Estimates for ideal, clean interfaces

ML-r2SCAN+rVV10 predicts that the antifluorite Rh$_2$P (110)/rhombohedral Sb$_2$Te$_3$ (0001) interface (remark: this method failed a lab check: work of separation) has a work of separation W$_{sep}$ of 1.19 J/m^2.

ML-r2SCAN+rVV10 predicts that Immm V3B4(110) on Pnma IrSi(101) has a work of separation W$_{sep}$ of 3.62 J/m^2.

ML-r2SCAN+rVV10 predicts that the tetragonal Sn (100)/orthorhombic Cs$_2$P$_3$ (001) interface (remark: this method failed a lab check: work of separation) has a work of separation W$_{sep}$ of 0.26 J/m^2.

ML-r2SCAN+rVV10 predicts that the hexagonal Ru (0001)/CuAu-type NbIr (101) interface has a work of separation W$_{sep}$ of 5.08 J/m^2.

ML-r2SCAN+rVV10 gives the cubic SiGe (110)/tetragonal BaCu$_2$O$_2$ (001) interface a work of separation W$_{sep}$ of 1.21 J/m^2.

ML-r2SCAN+rVV10 predicts that the cubic NaBr (100)/cubic PbTe (100) interface has a work of separation W$_{sep}$ of 0.24 J/m^2.

ML-r2SCAN+rVV10 gives the tetragonal BaNb$_4$O$_6$ (001)/orthorhombic OsP$_2$ (101) interface (remark: this method failed a lab check: work of separation) a work of separation W$_{sep}$ of 1.63 J/m^2.

ML-r2SCAN+rVV10 predicts that the bct In (001)/hexagonal AuSn (10$\bar{1}$1) interface has a work of separation W$_{sep}$ of 1.41 J/m^2.

ML-r2SCAN+rVV10 gives I4/mmm TiH2(101) on Pm-3m HfIr3(110) a work of separation W$_{sep}$ of 4.33 J/m^2.

ML-r2SCAN+rVV10 gives the Ag (001)/Si-ended A15-structured Mo$_3$Si (110) interface (remark: this method has passed no lab check, and failed one on pairs that react) a work of separation W$_{sep}$ of 2.15 J/m^2.

ML-r2SCAN+rVV10 predicts that the trigonal Co$_2$AlSi$_2$ (01$\bar{1}$1)/tetragonal HfH$_2$ (101) interface has a work of separation W$_{sep}$ of 2.69 J/m^2.

ML-r2SCAN+rVV10 gives the Ta (110)/Ta-ended TaN (10$\bar{1}$2) (tungsten carbide type) interface (remark: this method has passed no lab check, and failed one on pairs that react) a work of separation W$_{sep}$ of 4.18 J/m^2.

ML-r2SCAN+rVV10 predicts that Pm-3m Na3OCl(110) on R-3m CsICl2(01-12) has a work of separation W$_{sep}$ of 0.33 J/m^2.

ML-r2SCAN+rVV10 predicts that Fddd TiSi2(010) on Pm-3m YbPd(111) has a work of separation W$_{sep}$ of 3.14 J/m^2.

ML-r2SCAN+rVV10 predicts that P63/mmc Re(0001) on Pbcn W2C(010) has a work of separation W$_{sep}$ of 5.4 J/m^2.

ML-r2SCAN+rVV10 predicts that Im-3m Mo(110) on I-43d Cu15Si4(110) has a work of separation W$_{sep}$ of 4.05 J/m^2.

ML-r2SCAN+rVV10 predicts that the hexagonal YCu$_5$ (10$\bar{1}$0)/orthorhombic YGe (001) interface has a work of separation W$_{sep}$ of 2.32 J/m^2.

ML-r2SCAN+rVV10 predicts that the orthorhombic NiGe (101)/orthorhombic AlInN$_2$ (110) [wurtzite (10-10)] interface (remark: this method failed a lab check: work of separation) has a work of separation W$_{sep}$ of 1.93 J/m^2.

ML-r2SCAN+rVV10 predicts that the loellingite FeAs$_2$ (101)/tetragonal PbClF (001) interface has a work of separation W$_{sep}$ of 0.54 J/m^2.

ML-r2SCAN+rVV10 gives a trigonal MgI2 (0001)/cubic Rb2PtCl6 (111) stack a work of separation W$_{sep}$ of 0.22 J/m^2.

ML-r2SCAN+rVV10 predicts that Fd-3m Bi2Ru2O7(111) on P4/mmm CoPt(101) has a work of separation W$_{sep}$ of 1.81 J/m^2.

ML-r2SCAN+rVV10 gives the rock-salt NbN (100)/tetragonal Ag$_2$BaGeS$_4$ (001) interface (remark: this method failed a lab check: work of separation) a work of separation W$_{sep}$ of 0.98 J/m^2.

ML-r2SCAN+rVV10 gives P42/nmc Nb4O5(101) on P6/mmm NdGa2(10-12) a work of separation W$_{sep}$ of 2.47 J/m^2.

ML-r2SCAN+rVV10 predicts that the Rh (111)/N-ended TaN (11$\bar{2}$1) (ε-TaN type) interface (remark: this method has passed no lab check, and failed one on pairs that react) has a work of separation W$_{sep}$ of 3.52 J/m^2.